Approximate values from a learned model for possibly hypothetical materials (not calculations)

When La6Ti3Zn2Ga3Ag3Pd13 (P-3m1) is calculated with ML-DFT-r2SCAN, the Im ε_inter at ħω = 2 eV is 16.3.
We ran ML-DFT-r2SCAN on RhAuAl (I4mm) and found that its Im ε_inter at ħω = 2 eV is 14.7.
When Sc2PtAl3 (P63/mmc) is calculated with ML-DFT-r2SCAN, the Im ε_inter at ħω = 2 eV is 20.2.
When Ba₂Pd₄AuNi₃ (P4̄m2) is calculated with ML-DFT-r2SCAN, the Im ε_inter at ħω = 2 eV is 16.4.
We ran ML-DFT-r2SCAN on CaYIr₂Si₄ (Immm) and found that its Im ε_inter at ħω = 2 eV is 12.7.
When La₂TiGa₈ (P4/mmm) is calculated with ML-DFT-r2SCAN, the Im ε_inter at ħω = 2 eV is 28.1.
When BaIn₄Sn₂ (C2/c) is calculated with ML-DFT-r2SCAN, the Im ε_inter at ħω = 2 eV is 25.8.
We ran ML-DFT-r2SCAN on YZnIr (P63/mmc) and found that its Im ε_inter at ħω = 2 eV is 23.7.